Neural-network predictions for real and hypothetical materials.

tetragonal Mg₁₂Sc₁₀Ta₂Sn₅Bi (I-4m2, #119) was studied in ML-r²SCAN, where its θ_Debye equals 336 K.
Within ML-r²SCAN, orthorhombic NiCo₃Ge (Cmme, #67) is found to have a θ_Debye of 441 K.
rhombohedral Mn₃PtSe₈ (R-3m, #166) was studied in ML-r²SCAN+rVV10, where its θ_Debye equals 202 K.
Within ML-r²SCAN, orthorhombic TaMo₅ (Cmmm, #65) is found to have a θ_Debye of 429 K.
orthorhombic Nd₃Nb₇Ge₇Rh₄ (Immm, #71) was studied in ML-r²SCAN, where its θ_Debye equals 376 K.
Within ML-r²SCAN, Nd2CdRuO6 (P21/c) is found to have a θ_Debye of 373 K.
Within ML-r²SCAN, HfZrBiCu (P63mc) is found to have a θ_Debye of 261 K.
orthorhombic Ni₂MnLi (Cmmm, #65) was studied in ML-r²SCAN, where its θ_Debye equals 469 K.
Within ML-r²SCAN, tetragonal palladium dioxide (PdO₂) (I4₁/amd, #141) is found to have a θ_Debye of 406 K.
triclinic AlHf₂O₃ (P-1, #2) was studied in ML-r²SCAN+rVV10, where its θ_Debye equals 438 K.
hexagonal Hf₄GaAlN₂ (P-6m2, #187) was studied in ML-r²SCAN, where its θ_Debye equals 423 K.
Within ML-r²SCAN, trigonal Bi₂PdAgAs₂O₂ (P3m1, #156) is found to have a θ_Debye of 184 K.
Within ML-r²SCAN, monoclinic BiMoO₄F (P2₁/c, #14) is found to have a θ_Debye of 286 K.
tetragonal lead(IV) sulfide (PbS₂) (I4/m, #87) was studied in ML-r²SCAN, where its θ_Debye equals 137 K.
CaY2Au6 (P6/mmm) was studied in ML-r²SCAN, where its θ_Debye equals 146 K.
tetragonal Ba₅SrLuTi₈Ir₄ (I4/mmm, #139) was studied in ML-r²SCAN, where its θ_Debye equals 176 K.
triclinic B₄H₈Li₂O₈ (P-1, #2) was studied in ML-r²SCAN+rVV10, where its θ_Debye equals 459 K.
Within ML-r²SCAN, trigonal Mg₂In₅Pt₁₅ (P-3m1, #164) is found to have a θ_Debye of 257 K.
GaTiTaO6 (P42nm) was studied in ML-r²SCAN, where its θ_Debye equals 616 K.
hexagonal DyMn₆Si₆ (P6/mmm, #191) was studied in ML-r²SCAN, where its θ_Debye equals 608 K.
cubic UPt₂In (Fm-3m, #225) was studied in ML-r²SCAN, where its θ_Debye equals 160 K.
orthorhombic K₃La₆Ga₂₃Cu₃Rh₁₁ (Imm2, #44) was studied in ML-r²SCAN, where its θ_Debye equals 259 K.
Within ML-r²SCAN, VPd2Ru3 (P6/mmm) is found to have a θ_Debye of 422 K.
PdCrSbO6 (P42nm) was studied in ML-r²SCAN+U, where its θ_Debye equals 586 K.
tetragonal Mn₂Co₂Pd₂GaPt (P-4m2, #115) was studied in ML-r²SCAN, where its θ_Debye equals 355 K.
Within ML-r²SCAN, tetragonal La₂RuRh₃P₄ (P-4m2, #115) is found to have a θ_Debye of 418 K.
Within ML-r²SCAN, cubic tricopper arsenide (Cu₃As) (Pm-3m, #221) is found to have a θ_Debye of 312 K.
tetragonal Cu₅Mn₄Al (I4, #79) was studied in ML-r²SCAN, where its θ_Debye equals 379 K.
Within ML-r²SCAN+U, orthorhombic lithium cadmium vanadate (LiCdVO₄) (Cmcm, #63) is found to have a θ_Debye of 424 K.
Within ML-r²SCAN, orthorhombic Al₅Zn₁₃Rh₄ (Cmmm, #65) is found to have a θ_Debye of 376 K.
Ni9TiGe2 (P4/mmm) was studied in ML-r²SCAN, where its θ_Debye equals 497 K.
Within ML-r²SCAN, LaRh4Sn6 (I-42m) is found to have a θ_Debye of 294 K.